A fitted model's guesses for real and hypothetical materials:

With ML-r2SCAN meta-GGA, we obtain for amorphous Fe55B24Ca21 oxynitride with 29% N (remark: a learned potential made the glass) a static dielectric constant of 12.5.

With ML-r2SCAN meta-GGA, we obtain for non-crystalline 56.2Al2O3·26.6SiO2·17.2TiO2 (remark: a learned potential made the glass) a static dielectric constant of 8.8.

With ML-r2SCAN meta-GGA, we obtain for non-crystalline 88.3MgO·11.7Bi2O3 (remark: a learned potential made the glass) a static dielectric constant of 13.9.

Calculations on amorphous Nb84C9Si7 oxide with ML-r2SCAN meta-GGA (remark: a learned potential made the glass) yield a static dielectric constant of 20.0.

With ML-r2SCAN meta-GGA, we obtain for amorphous Zn44Sn30Al14W12 oxide (remark: a learned potential made the glass) a static dielectric constant of 13.8.

With ML-r2SCAN meta-GGA, we obtain for non-crystalline Al0.32Hf0.32Zr0.26Ga0.1O0.716N0.716 (remark: a learned potential made the glass) a static dielectric constant of 19.9.

With ML-r2SCAN meta-GGA, we obtain for non-crystalline Mg14Sb24Te62 (remark: a learned potential made the glass) a static dielectric constant of 32.3.

With ML-r2SCAN meta-GGA, we obtain for non-crystalline Nb24Ge41Te35 (remark: a learned potential made the glass) a static dielectric constant of 22.6.

Calculations on non-crystalline 56Al2O3·44Li2O with ML-r2SCAN meta-GGA (remark: a learned potential made the glass) yield a static dielectric constant of 7.8.

Calculations on amorphous In98Hf2 oxide with ML-r2SCAN meta-GGA (remark: a learned potential made the glass) yield a static dielectric constant of 16.2.

Calculations on non-crystalline 74.2SiO2·25.8Y2O3 with ML-r2SCAN meta-GGA (remark: a learned potential made the glass) yield a static dielectric constant of 9.3.

With ML-r2SCAN meta-GGA, we obtain for non-crystalline 74.2ZrO2·17.6Bi2O3·5.7Nb2O5·2.5Ta2O5 (remark: a learned potential made the glass) a static dielectric constant of 25.1.

With ML-r2SCAN meta-GGA, we obtain for non-crystalline 44.6HfO2·20.5Ta2O5·18.1ZrO2·16.9WO3 (remark: a learned potential made the glass) a static dielectric constant of 17.3.

With ML-r2SCAN meta-GGA, we obtain for non-crystalline 68BaO·32HfO2 (remark: a learned potential made the glass) a static dielectric constant of 16.0.

Calculations on non-crystalline Si76B4N20 (at.%, 2.387 g/cc) with ML-r2SCAN meta-GGA (remark: a learned potential made the glass) yield a static dielectric constant of 16.0.

Calculations on non-crystalline Si49Se38S13 with ML-r2SCAN meta-GGA (remark: a learned potential made the glass) yield a static dielectric constant of 7.6.